Machine-learning estimates for real and hypothetical materials.

With ML-r2SCAN+rVV10 with HSE06 band edges, we obtain for the cubic PtP$_{2}$ (100)/K2NiF4-type Ba$_{2}$ZrS$_{4}$ (001) heterojunction, coincidence cell 2 a valence offset (film less substrate) of 1.2 eV. Calculations on the cubic C (111)/rhombohedral B$_{6}$P (10$\bar{1}$1) heterojunction with ML-r2SCAN+rVV10 with HSE06 band edges yield a valence offset (film less substrate) of 0.7 eV. With ML-r2SCAN+rVV10 with HSE06 band edges, we obtain for the cubic RuSi (100)/α-GaF$_{3}$ (10$\bar{1}$4) heterojunction a valence offset (film less substrate) of 5.5 eV. Calculations on P63mc CdSe(10-10) on Fd-3m Ge(110) with ML-r2SCAN+rVV10 with HSE06 band edges yield a valence offset (film less substrate) of -1.5 eV. With ML-r2SCAN+rVV10 with HSE06 band edges, we obtain for the tetragonal SnF$_{4}$ (001)/cubic Li$_{2}$Se (110) heterojunction a valence offset (film less substrate) of -5.2 eV. With ML-r2SCAN+rVV10 with HSE06 band edges, we obtain for the cubic CdTe (100)/cubic CdS (100) heterojunction a valence offset (film less substrate) of 1.0 eV. With ML-r2SCAN+rVV10 with HSE06 band edges, we obtain for the cubic Rb$_{2}$S (110)/orthorhombic Sb$_{2}$Se$_{3}$ (101) heterojunction a valence offset (film less substrate) of -0.2 eV. Calculations on I41/amd ScVO4(100) on F-43m InP(110) with ML-r2SCAN+rVV10 with HSE06 band edges yield a valence offset (film less substrate) of -3.2 eV.